Ti3Ga on AlGaSb2(110); ML-r²SCAN with HSE06 band edges (remark: this method failed a lab check); electron barrier height 0.35 eV
calcium hafnium nitride CaHfN2 (R-3m, rhombohedral); ML-r2SCAN; estimated electronic band gap 0.84 eV